Estimates, from a fitted model

For each compound: ML-estimated lattice constant c [ångströms]; ML-estimated Debye θ [kelvins]
SrCa3SiN4 (I4_1/a): 9.66, 461
PrAgGe (P-62m): 4.254, 294
Fe3O (P6_3/mmc): 6.31, 329
SrNi2As2O8 (R-3): 21.37, 397
Sr0.39Ca0.61WO4 (I4_1/a): 12.41, 328